Machine-learning estimates (not simulated directly).

When SrCu2P2 in R-3m is calculated with ML-G0W0 with spin-orbit coupling, the predicted energy band gap is 0.2 eV.

When the interface between La(111) and α-cristobalite-structured SiO2(001) is calculated with ML-r²SCAN+rVV10 with HSE06 band edges, the Schottky barrier height for electrons is 2.5 eV.

When the hexagonal MoS2(0001)/rhombohedral Bi2Te2Se(0001) interface is calculated with ML-r²SCAN+rVV10 with HSE06 band edges, the valence band discontinuity ΔE_v (positive if higher in MoS2) is -0.3 eV.

We ran ML-r2SCAN on a-SiO2/a-HfO2 (oxide layer: 75% Eu + 25% Nb) (remark: a learned potential made the glass; this method failed a lab check; the HfO2 is largely crystalline) and found that its ΔVt is -0.31 V.